Surrogate-model predictions

* Rb₂PtC₂(10-10)/CaCO₃(10-14) interface: ML-predicted r²SCAN+rVV10 work of interfacial separation 0.3 J/m²
* Ca(110)/Ti₄O₅(101) interface: ML-predicted r²SCAN+rVV10 work of interfacial separation 2 J/m²
* Pt(110)/Na₂Te(110) interface: ML-predicted r²SCAN+rVV10 (remark: this method failed a lab check: work of separation) work of interfacial separation 1.7 J/m²
* Ca-ended CaTiO₃(010)/Y(0001) interface: ML-predicted r²SCAN+rVV10 (remark: this method failed a lab check: a work of adhesion's change between two substrates) work of separation (WoS) 1.5 J/m²
* Bi₂Ru₂O₇(111)/Al(111) interface: ML-predicted r²SCAN+rVV10 work of interfacial separation 3.3 J/m²
* VC(110)/Ir(111) interface: ML-predicted r²SCAN+rVV10 (remark: this method has passed no lab check, and failed one on pairs that react) work of separation (WoS) 5.2 J/m²
* WN(0001)/NbSe₂(0001) interface: ML-predicted r²SCAN+rVV10 work of interfacial separation 2 J/m²
* Ir₃Si(001)/VN(100) interface: ML-predicted r²SCAN+rVV10 work of interfacial separation 2.9 J/m²
* NdS(100)/Cr₂AlC(0001) interface: ML-predicted r²SCAN+rVV10 work of interfacial separation 2.4 J/m²
* Co₂MnSn(110)/MnO₂(100) interface: ML-predicted r²SCAN+rVV10 (remark: this method failed a lab check: work of separation) work of interfacial separation 2 J/m²
* Cr₂AlC(0001)/TiGe₂(111) interface: ML-predicted r²SCAN+rVV10 work of interfacial separation 3.9 J/m²
* NbP(001)/Co₂FeAl(111) interface: ML-predicted r²SCAN+rVV10 work of interfacial separation 4.8 J/m²
* Co₂MnGe(110)/CaI₂(0001) interface: ML-predicted r²SCAN+rVV10 (remark: this method failed a lab check: work of separation) work of interfacial separation 0.4 J/m²
* CdTe(110)/CdZnTe₂(112) [zincblende (110)] interface: ML-predicted r²SCAN+rVV10 work of interfacial separation 0.8 J/m²
* IrSi(011)/Y₂C(10-14) interface: ML-predicted r²SCAN+rVV10 work of interfacial separation 3.1 J/m²
* TiAl₃(101)/KI(110) interface: ML-predicted r²SCAN+rVV10 (remark: this method failed a lab check: work of separation) work of interfacial separation 0.5 J/m²